Estimated by a model fitted to DFT

CrB(111)/PbBrF(001) interface by surrogate r2SCAN+rVV10 (remark: this method failed a lab check: work of separation) → work of separation 0.45 J/m²
SrSn(001)/FePt(101) interface by surrogate r2SCAN+rVV10 → work of separation 2 J/m²
VNi₃(001)/HfH₂(112) interface by surrogate r2SCAN+rVV10 → work of separation 3.41 J/m²
NbIr(100)/Ta₃S₂(010) interface by surrogate r2SCAN+rVV10 → work of separation 2.46 J/m²
Ta₂Se₃(101̄)/Ti₃Se₄(101̄0) interface by surrogate r2SCAN+rVV10 → work of separation 1.3 J/m²
Pm-3m NiAl(110) on P4132 Mo3Al2C(110) by surrogate r2SCAN+rVV10 → work of separation 3.41 J/m²
Nb(110)/HgCdO₂(100) interface by surrogate r2SCAN+rVV10 (remark: this method failed a lab check: work of separation) → work of separation 3.66 J/m²
ErSb(100)/InGaP₂(100) [zincblende (110)] interface by surrogate r2SCAN+rVV10 (remark: this method failed a lab check: work of separation) → work of separation 0.8 J/m²
NbRuSb(110)/BP(110) interface by surrogate r2SCAN+rVV10 → work of separation 2.63 J/m²
NiSi₂(110)/VIr₃(111) interface by surrogate r2SCAN+rVV10 → work of separation 4.19 J/m²
Pd₄S(100)/NiTe₂(0001) interface by surrogate r2SCAN+rVV10 → work of separation 1.95 J/m²
Ca(111) on a Mo-terminated Mo₃Si(110) substrate by surrogate r2SCAN+rVV10 (remark: this method has passed no lab check, and failed one on pairs that react) → work of separation 2.34 J/m²
R-3c Al2O3(0001) on P63mc CuI(10-10) by surrogate r2SCAN+rVV10 → work of separation 0.61 J/m²
Pd(111)/Ni₃Si(100) interface by surrogate r2SCAN+rVV10 → work of separation 4.76 J/m²
ZnGa₂O₄(100)/OsP₂(101) interface by surrogate r2SCAN+rVV10 → work of separation 2.27 J/m²
V(110) on a HfSi₂(101) substrate by surrogate r2SCAN+rVV10 (remark: this method has passed no lab check, and failed one on pairs that react) → work of separation 3.94 J/m²